Machine-learning estimates, not calculations

ML-r2SCAN run on InGaAs2 (space group P-4m2), interstitially diffusing Li in charge state +1, ordered zinc-blende finished: migration barrier = 0.49 eV
ML-estimated r2SCAN run on Cu2O (space group Pn-3m), migration of interstitial Ti, cuprite, charge +4 finished: migration energy = 0.87 eV
ML-HSE06 run on GeO2, interstitial Br atom in charge state +1, rutile finished: migration barrier = 0.76 eV
estimated r2SCAN run on 3C-SiC, +3 state of I on interstitial sites finished: rate-limiting migration barrier = 3.27 eV
ML-estimated HSE06 run on bixbyite Y2O3, vacancy-mediated P_O (V_O partner), q = +1 finished: migration barrier = 2.01 eV
ML-estimated r2SCAN run on Y3Al5O12 (space group Ia-3d), S_O bound to a nearest-neighbour O vacancy in charge state +2, garnet finished: hopping barrier for long-range diffusion = 1.9 eV
ML-predicted r2SCAN run on SnO (space group P4/nmm), C on interstitial sites, q = 0, tetragonal finished: kinetic barrier to long-range diffusion = 1.38 eV
ML-predicted r2SCAN run on ZrO2 (space group P42/nmc), Sb in interstitial configuration in the +5 charge state, tetragonal finished: hopping barrier for long-range diffusion = 2.91 eV
surrogate HSE06 run on bulk 2H-WSe2, S on interstitial sites [-2] finished: rate-limiting migration barrier = 1.46 eV
surrogate HSE06 run on ZnO (space group P63mc), Nb migration by the vacancy mechanism, wurtzite, on Zn's site, paired with a vacancy of Zn, charge -1 finished: long-range migration barrier = 1.62 eV
ML-predicted r2SCAN run on GaSb (space group F-43m), Mn migration by the interstitial mechanism, zinc-blende, charge +2 finished: migration barrier = 0.55 eV
ML-predicted r2SCAN run on HfO2 (space group Pca21), interstitial Fe atom, q = 0, polar orthorhombic finished: energy barrier for diffusion (excluding formation) = 1.55 eV
surrogate r2SCAN run on Ag, Mo_Ag bound to a nearest-neighbour Ag vacancy, fcc finished: activation energy for migration = 0.71 eV
estimated HSE06 run on MgO (space group Fm-3m), B_Mg–V_Mg complex in the -1 charge state, rock-salt finished: migration barrier = 2.13 eV
ML-r2SCAN run on zinc-blende BAs, Ag in interstitial configuration with charge 0 finished: migration energy = 1.01 eV
ML-estimated HSE06 run on GaAs (space group F-43m), interstitial Pd diffusion, zinc-blende, charge +2 finished: long-range migration barrier = 0.67 eV
estimated r2SCAN run on ZnTe (space group F-43m), Be migration by the interstitial mechanism, zinc-blende, charge 0 finished: migration energy = 0.63 eV
ML-estimated r2SCAN run on NiSi (space group Pnma), F_i, orthorhombic finished: migration barrier = 0.54 eV
ML-estimated r2SCAN run on LiTaO3, +2 state of the Pt interstitial, rhombohedral finished: kinetic barrier to long-range diffusion = 2.13 eV
ML-r2SCAN run on TiO2, P_Ti + V_Ti complex in charge state -3, rutile finished: migration barrier = 2 eV
ML-predicted r2SCAN run on BN (space group P63/mmc), migration of interstitial Pt, hexagonal, charge +2 finished: energy barrier for diffusion (excluding formation) = 0.55 eV
estimated r2SCAN run on Sc2O3, interstitial Sr atoms in the +2 charge state, bixbyite finished: kinetic barrier to long-range diffusion = 2.01 eV
ML-predicted r2SCAN run on Pt (space group Fm-3m), interstitial H diffusion, fcc finished: diffusion barrier = 0.58 eV
ML-estimated HSE06 run on Ge (space group Fd-3m), P migration by the interstitial mechanism, diamond-cubic, charge -1 finished: activation energy for migration = 0.74 eV